crystal & space group & system & functional & remark & result \\
\hline
monoclinic K₂La₂PaS₆ & C2/m & - & ML-r2SCAN+rVV10 & - & effective mass (holes) 41 mₑ \\
tetragonal AgYF₄ & P4/mmm & - & ML-r2SCAN & - & effective mass (holes) 8.2 mₑ \\
In0.6875Al0.3125As0.5P0.5/In0.6875Al0.125Ga0.1875As on InP(001) & - & - & ML-HSE06+SOC & this method failed a lab check & valence band step from In₀.₆₈₇₅Al₀.₁₂₅Ga₀.₁₈₇₅As to In₀.₆₈₇₅Al₀.₃₁₂₅As₀.₅P₀.₅ -0.32 eV \\
Cd4Ti8N7 & P4mm & (112) surface & ML-RPBE & - & ΔE_N (RPBE) -1.38 eV \\
monoclinic Ba₃Sb₄Se₉ & P2₁/c & - & ML-r2SCAN+rVV10 & without LO-TO splitting & maximum zone-center phonon frequency (no LO-TO splitting) 239 1/cm \\
ScHf3N5 & R-3m & - & ML-r2SCAN & - & ε_s 49.4 \\
rhombohedral CaGa₉Bi₂Sb₇Te & R3m & - & ML-r2SCANh & - & heat of formation -0.33 eV atom⁻¹ \\
tetragonal Ca₂CdIn₅ & P4/mmm & (111) facet & ML-r2SCAN & - & electron work function 3.56 eV \\